Estimates, from a fitted model

For each compound: ML-estimated melting point T_m [K]; ML-estimated atomic volume [Å³/atom]
CuI2, 650, 32
Ti0.76Mn2.24, 1600, 13.0
Cd5Br3, 650, 29
LaRb2Br5 [Pnma], 900, 35
iodine(III) fluoride, 350, 17.3
HfRb2H6, 1000, 15.5
PdZn2S4, 1200, 19.8
Pt13Cu3Ca2, 1700, 15.7